At the ML-r2SCAN+rVV10 level, Pnma YAlO3(100) on I-4 ZnGa2Se4(100) shows a shortest interatomic distance across the interface of 2.37 angstrom.
According to ML-r2SCAN+rVV10, R-3m TlSbTe2(10-14) on Fm-3m CaS(100) has a shortest interatomic distance across the interface of 3.05 angstrom.
At the ML-r2SCAN+rVV10 level, a HfS2 (0001) [P-3m1]/Mg3Sb2 (01-11) [P-3m1] junction, fit 3 shows a shortest interatomic distance across the interface of 2.62 angstrom.
At the ML-r2SCAN+rVV10 level, a Cu3Sn (100) [Pmmn]/HgCdTe2 (001) [P-4m2] [zincblende (100)] junction shows a shortest interatomic distance across the interface of 2.63 angstrom.
At the ML-r2SCAN+rVV10 level, P21/c La2Si2O7(011) on Fd-3m Si(100) shows a shortest interatomic distance across the interface of 1.72 angstrom.
According to ML-r2SCAN+rVV10, I4/mmm NbPd3(101) on Fd-3m Si(110), fit 3 has a shortest interatomic distance across the interface of 2.33 angstrom.
At the ML-r2SCAN+rVV10 level, a HfSi2 (010) [Cmcm]/PdCoO2 (01-12) [R-3m] junction shows a shortest interatomic distance across the interface of 1.92 angstrom.
At the ML-r2SCAN+rVV10 level, a Sr3P2O8 (0001) [R-3m]/SrS (100) [Fm-3m] junction shows a shortest interatomic distance across the interface of 2.67 angstrom.
According to ML-r2SCAN+rVV10, P-4m2 AlGaAs2(001) [zincblende (100)] on P63/mmc PdTe(10-10) has a shortest interatomic distance across the interface of 2.58 angstrom.
According to ML-r2SCAN+rVV10, I4/mmm WSi2(001) on Pm-3m CuAu3(100) has a shortest interatomic distance across the interface of 2.33 angstrom.
At the ML-r2SCAN+rVV10 level, Pm-3n Nb3Au(111) on Im-3m Na(100), fit 3 shows a shortest interatomic distance across the interface of 2.99 angstrom.
At the ML-r2SCAN+rVV10 level, a FeCo (110) [Pm-3m]/LaCuO2 (01-12) [R-3m] junction shows a shortest interatomic distance across the interface of 1.95 angstrom.
According to ML-r2SCAN+rVV10, a ThSe2 (100) [Pnma]/ZrO2 (101) [P42/nmc] junction has a shortest interatomic distance across the interface of 2.23 angstrom.
At the ML-r2SCAN+rVV10 level, a Ti3Ge (110) [I-4]/ThRh3 (111) [Pm-3m] junction shows a shortest interatomic distance across the interface of 2.40 angstrom.
According to ML-r2SCAN+rVV10, I4/mcm TlInSe2(100) on Im-3m Fe(110), fit 2 has a shortest interatomic distance across the interface of 2.35 angstrom.
At the ML-r2SCAN+rVV10 level, a ZrSi2 (021) [Cmcm]/ScPdSb (100) [F-43m] junction shows a shortest interatomic distance across the interface of 2.37 angstrom.
According to ML-r2SCAN+rVV10, a PdGa (100) [P213]/AcOBr (001) [P4/nmm] junction has a shortest interatomic distance across the interface of 2.85 angstrom.
According to ML-r2SCAN+rVV10, a ZrMo2 (110) [Fd-3m]/Sm2O2Se (01-11) [P-3m1] junction has a shortest interatomic distance across the interface of 2.06 angstrom.
At the ML-r2SCAN+rVV10 level, a HfN (100) [Fm-3m]/FeSi (100) [P213] junction shows a shortest interatomic distance across the interface of 2.04 angstrom.
According to ML-r2SCAN+rVV10, a CsHgF3 (100) [Pm-3m]/Ag3Sn (100) [Pmmn] junction has a shortest interatomic distance across the interface of 2.12 angstrom.
According to ML-r2SCAN+rVV10, a BaTe (100) [Fm-3m]/RuGa2 (001) [Fddd] junction has a shortest interatomic distance across the interface of 2.82 angstrom.
According to ML-r2SCAN+rVV10, a TiW (110) [Fd-3m] [bcc (110)]/Sb (0001) [R-3m] junction has a shortest interatomic distance across the interface of 2.66 angstrom.
According to ML-r2SCAN+rVV10, a MoN (11-20) [P63mc]/Si (111) [Fd-3m] junction, fit 2 has a shortest interatomic distance across the interface of 1.80 angstrom.
At the ML-r2SCAN+rVV10 level, a TaB2 (10-12) [P6/mmm]/ZnP2 (001) [P43212] junction shows a shortest interatomic distance across the interface of 2.18 angstrom.
At the ML-r2SCAN+rVV10 level, Fm-3m Ar(110) on I-4 Hg2GeSe4(001) shows a shortest interatomic distance across the interface of 3.58 angstrom.
According to ML-r2SCAN+rVV10, a Cu2ZnGeS4 (001) [I-42m]/Co2FeAl (110) [Fm-3m] junction has a shortest interatomic distance across the interface of 2.25 angstrom.
At the ML-r2SCAN+rVV10 level, a NiAl (110) [Pm-3m]/Cu2CdSiS4 (110) [Pmn21] junction shows a shortest interatomic distance across the interface of 2.30 angstrom.
According to ML-r2SCAN+rVV10, Pm-3m KMgF3(110) on Fd-3m ZnGa2O4(100) has a shortest interatomic distance across the interface of 1.93 angstrom.
According to ML-r2SCAN+rVV10, Fm-3m TaC(100) on P212121 BeO2H2(011) has a shortest interatomic distance across the interface of 1.98 angstrom.
At the ML-r2SCAN+rVV10 level, a Nb3Si2 (100) [P4/mbm]/FeB (210) [Pnma] junction shows a shortest interatomic distance across the interface of 2.11 angstrom.
According to ML-r2SCAN+rVV10, a BaF2 (111) [Fm-3m]/HgF2 (100) [Fm-3m] junction has a shortest interatomic distance across the interface of 2.30 angstrom.
According to ML-r2SCAN+rVV10, I41/a SrWO4(001) on Fm-3m LaSe(100) has a shortest interatomic distance across the interface of 2.45 angstrom.